Estimated by a model fitted to DFT

Interstitial As with charge -1 in SiC (3C) was studied in surrogate r2SCAN, where its migration barrier equals 1.83 eV.
Interstitial Cu and an interstitial Cu atom side by side in baddeleyite-type HfO2 was studied in ML-predicted HSE06 (remark: shallow levels aren't counted), where its E(0/-2) − E_VBM equals 5.13 eV.